Properties predicted by machine learning for materials that may not exist

When $\mathrm{P_{i}}$ in BaGe$_{7}$P$_{10}$ in No. 1 (in the growth that favours it most) is calculated with ML-r2SCAN with HSE06 band edges (remark: further charges may be stable), the midgap formation energy is 1.23 eV.
We ran ML-r2SCAN with HSE06 band edges on Co on Cu's site in CuGaSe2 in I-42d (in the growth that favours it most) (remark: further charges may be stable) and found that its midgap formation energy is 0.28 eV.
When V on Li's site in Li2CN2 in I4/mmm (in the growth that favours it most) is calculated with ML-r2SCAN with HSE06 band edges (remark: further charges may be stable), the midgap formation energy is 3.82 eV.
We ran ML-r2SCAN with HSE06 band edges on $\mathrm{v_{Te}}$ in Li$_{4}$In$_{7}$GeTeO$_{10}$ in No. 2 (in the growth that favours it most) (remark: further charges may be stable) and found that its midgap formation energy is 0.96 eV.
We ran an ML model of the study of a defect (r2SCAN, against HSE06's band edges) on $\mathrm{Ga_{i}}$ in Ag$_{2}$Al$_{2}$Se$_{3}$S in No. 5 (remark: further charges may be stable) and found that its ΔE$_{f}$ of the defect at midgap under optimal growth conditions for its formation is 2.65 eV.
We ran an ML model of the study of a defect (r2SCAN, against HSE06's band edges) on $\mathrm{P_{O}}$ in Cs$_{3}$Rb$_{6}$Cu$_{2}$MoOs$_{3}$O$_{18}$ in No. 119 (remark: further charges may be stable) and found that its ΔE$_{f}$ of the defect at midgap under optimal growth conditions for its formation is 5.57 eV.
When $\mathrm{Mg_{Al}}$ in AgAlTeSe in No. 24 (in the growth that favours it most) is calculated with ML-r2SCAN+rVV10 with HSE06 band edges (remark: further charges may be stable), the midgap formation energy is 0.51 eV.
When $\mathrm{La_{In}}$ in LaInO$_{3}$ in No. 194 (in the growth that favours it most) is calculated with ML-r2SCAN with HSE06 band edges (remark: further charges may be stable), the midgap formation energy is 0.89 eV.
We ran an ML model of the study of a defect (r2SCAN, against HSE06's band edges, with one trapped carrier's self-interaction removed) on $\mathrm{Se_{i}}$ in LaEuMg$_{2}$O$_{5}$ in No. 12 (remark: further charges may be stable) and found that its ΔE$_{f}$ of the defect at midgap under optimal growth conditions for its formation is 4.46 eV.
When As vacancy in Zn2Si2AsP3 in P-1 (in the growth that favours it most) is calculated with ML-r2SCAN with HSE06 band edges (remark: further charges may be stable), the midgap formation energy is 2.55 eV.
We ran ML-r2SCAN+rVV10 with HSE06 band edges on $\mathrm{P_{Be}}$ in Ca$_{3}$Mn$_{3}$Be$_{3}$HgP$_{7}$ in No. 9 (in the growth that favours it most) (remark: further charges may be stable) and found that its midgap formation energy is 1.96 eV.
When Li on Hg's site in Ag2HgSiS4 in Pmn21 (in the growth that favours it most) is calculated with ML-r2SCAN with HSE06 band edges (remark: further charges may be stable), the midgap formation energy is -0.04 eV.
When $\mathrm{Pm_{Ni}}$ in Dy$_{3}$NiAlS$_{7}$ in No. 173 (in the growth that favours it most) is calculated with ML-r2SCAN with HSE06 band edges (remark: further charges may be stable), the midgap formation energy is 1.78 eV.
We ran ML-r2SCAN with HSE06 band edges on $\mathrm{v_{S}}$ in ordered CdSe$_{0.8}$S$_{0.2}$ in No. 160 (in the growth that favours it most) (remark: further charges may be stable) and found that its midgap formation energy is 1.03 eV.
We ran ML-r2SCAN+rVV10 with HSE06 band edges on $\mathrm{As_{Se}}$ in ordered Mg$_{0.75}$Zn$_{0.25}$Se in No. 215 (in the growth that favours it most) (remark: further charges may be stable) and found that its midgap formation energy is 1.42 eV.